# ML estimates (not simulated directly)

ML-r2SCAN+rVV10 with HSE06 band edges gives the 1L α-In₂Se₃ (tetrahedral In down)/ZrTe₂ interface (remark: this method failed a lab check) an electron barrier of 1.02 eV. ML-DFT (r2SCAN) gives Ca₂N [R-3m] a resistivity at 300 K of 9.4 μΩ cm. ML-r2SCAN+D3 predicts that amorphous Ge39As17Se32Te12 (remark: a learned potential made the glass) has an estimated gap without tail states of 1.25 eV. ML-r2SCAN+rVV10 gives bilayer Bi2S3 (remark: this method failed a lab check) a work of separation of 0.271 J/m². ML-DFT (r2SCAN) predicts that MgHf₆Ru₂ [C2/m] has an energy of formation of -0.29 eV per atom. ML-DFT (r2SCAN) predicts that SrZnPdO₄ [Imma] (remark: without LO-TO splitting) has a top optical phonon of 614 cm⁻¹. ML-hybrid DFT (HSE06) gives K2Co4GeRu4O16 [P-1] an estimated band gap of 1.33 eV. ML-r2SCAN with HSE06 band edges predicts that N on O's site in ZnSO4 [Cmcm] (remark: further charges may be stable) has a transition level above valence band (0/-1) of 2.23 eV. ML-DFT (r2SCAN) predicts that melt-quenched amorphous SiO₂–Al₂O₃–P₂O₅–Sc₂O₃ (84.4 mol% SiO₂, 8.7 mol% Al₂O₃, 4.6 mol% P₂O₅, 2.3 mol% Sc₂O₃) (remark: a learned potential made the glass) has a static dielectric constant of 4.38. ML-DFT (r2SCAN) predicts that Cs₂AuBrF₈ [P2₁/m] has a hole mass of 14.5 m_e. ML-DFT (r2SCAN) gives Re3Ru on amorphous HfSiO4 (remark: a learned potential made the glass; this method failed a lab check) an effective work function of 4.45 eV. ML-DFT (r2SCAN) gives La₈CoPd₂ [C2/m] a plasma frequency of 2.20 eV.